Q: What does ML-DFT-r2SCAN give for the AlZnPS(0 1 0) surface in Pca21?
A: The ionization energy is 5.84 eV.

Q: What does ML-r2SCAN with HSE06 band edges give for a Mn-for-Ga substitution in CaGaO4B in Ccc2 (remark: further charges may be stable)?
A: The acceptor level (0/1−) above Ev is 3.93 eV.

Task: estimate the ML-r2SCAN+rVV10 result for the Mg2Sr7Sb2Te6(01-15) surface in P-3m1.
Answer: ionization energy 4.07 eV

Task: estimate the ML-r2SCAN with HSE06 band edges result for Cd vacancy in CaCd2S3 in Imm2 (in the growth that favours it most) (remark: further charges may be stable).
Answer: formation energy ΔEf with the Fermi level at the center of the bandgap 2.29 eV

Q: What does ML-HSE06+SOC give for the Ge–Si1−xGex (x = 0.1875) heterointerface, (110) orientation, at the in-plane lattice constant of Si0.625Ge0.375 (remark: this method failed a lab check)?
A: The barrier height for electrons going from Ge to Si0.8125Ge0.1875 is -0.25 eV.

Task: estimate the ML-HSE06+SOC result for the AlAs–InP heterointerface, (001) orientation, at the in-plane lattice constant of GaSb (remark: this method failed a lab check).
Answer: barrier height for holes going from AlAs to InP 0.07 eV

Task: estimate the ML-DFT-HSE06 result for CeRuAsO in P4/nmm.
Answer: estimated energy gap 0.00 eV

Q: What does ML-DFT-HSE06 give for CeNaBr5 in C2/c?
A: The estimated energy gap is 2.21 eV.

Q: What does ML-DFT-r2SCAN give for Bi2TeMo2WO13 in P-1?
A: The incompressibility is 50.4 GPa.

Q: What does ML-DFT-r2SCAN give for Zr3S2 in P63/mmc?
A: The incompressibility is 137 GPa.

Q: What does ML-DFT-r2SCAN give for ZnS(001) contacted by ZrOs2?
A: The interfacial energy γ is 0.31 J/m^2.

Q: What does ML-HSE06+SOC give for the ZnxMg1−xTe (x = 0.4375)–ZnxMg1−xTe (x = 0.375) heterointerface, (001) orientation, at the in-plane lattice constant of Hg0.5Cd0.5Te (remark: this method failed a lab check)?
A: The barrier height for holes going from Zn0.4375Mg0.5625Te to Zn0.375Mg0.625Te is 0.05 eV.

Q: What does ML-DFT-HSE06 give for ScRbCs2I6 in P-3m1?
A: The electronic dielectric constant is 3.27.

Task: estimate the ML-r2SCAN+rVV10 result for In4GaAs5 in R3m.
Answer: modulus of rigidity (G) 30.7 GPa

Q: What does ML-DFT-r2SCAN give for BaAl2S4 in Cc?
A: The total (electronic + ionic) dielectric constant is 9.8.

Task: estimate the ML-r2SCAN with HSE06's shift result for amorphous Al34.8Hf4.3O60.9 (remark: a learned potential made the glass; this method failed a lab check).
Answer: estimated Tauc gap energy ET 5.93 eV

Task: estimate the ML-r2SCAN+rVV10 with HSE06 band edges result for the ZrO2-terminated cubic perovskite-type BaZrO3(001)/Fe(110) interface.
Answer: electron Schottky barrier 1.34 eV

Task: estimate the ML-r2SCAN+D3 result for amorphous gallium-selenium (27 at.% Ga and 73 at.% Se) (remark: a learned potential made the glass).
Answer: E_form -0.33 eV atom⁻¹

Q: What does ML-r2SCANh give for Al2SiO5 in Pbcn?
A: The electronic dielectric constant is 2.73.

Q: What does ML-DFT-r2SCAN give for Hf9Co2P2Rh2Au2 in P-3m1?
A: The estimated energy gap is 0.00 eV.

Task: estimate the ML-DFT-r2SCAN result for AlSn3Pd4Y2 in P-1.
Answer: modulus of rigidity (G) 24.8 GPa

Q: What does ML-HSE06+SOC give for the AlxGa1−xSb (x = 0.75)–AlAs1−xSbx (x = 0.75) heterointerface, (001) orientation, at the in-plane lattice constant of In0.6875Ga0.3125As (remark: this method failed a lab check)?
A: The barrier height for electrons going from Al0.75Ga0.25Sb to AlAs0.25Sb0.75 is -0.04 eV.

Task: estimate the ML-DFT-PBEsol result for Bi7Ni7TbB8 in C2/m.
Answer: ρ(300 K) 39.8 μΩ-cm

Q: What does ML-r2SCAN+rVV10 give for AgCu2P2 in Cmcm?
A: The formation energy per atom is 0.00 eV atom⁻¹.

Task: estimate the ML-r2SCAN+rVV10 with HSE06 band edges result for Tl(0001) on La-ended La2SiO5(010) (X1 oxyorthosilicate structure).
Answer: electron Schottky barrier 2.23 eV

Q: What does ML-r2SCAN and r2SCAN+rVV10 give for NaH3PO3Cl in P21/c?
A: The electronic dielectric constant is 2.34.

Task: estimate the ML-DFT-HSE06 result for the Cr2O2S(0 0 1) surface in I4/mmm (from the bulk band edges).
Answer: ionization energy 6.69 eV

Q: What does ML-DFT-r2SCAN give for AuHf4O3 in Pm-3m?
A: The plasma energy ħω_p is 4.76 eV.

Q: What does ML-DFT-r2SCAN give for crystalline Zr3WN4 on amorphous Al2O3 (remark: a learned potential made the glass; this method failed a lab check)?
A: The effective work function is 4.51 eV.

Q: What does ML-r2SCAN+rVV10 give for the orthorhombic perovskite-type NaTaO3(120)/Sb(0001) interface (remark: this method failed a lab check)?
A: The ideal work of separation is 0.21 J/m^2.

Task: estimate the ML-r2SCAN+rVV10 result for Sn13Te10S3 in C2 (temperature: 300).
Answer: mean κ_lat at 300 K with no phonon–isotope scattering (r2SCAN phonon BTE) 0.77 W/(m K)

Q: What does ML-DFT-HSE06 give for Ga2YLaO6 in I-4?
A: The electronic dielectric constant is 3.97.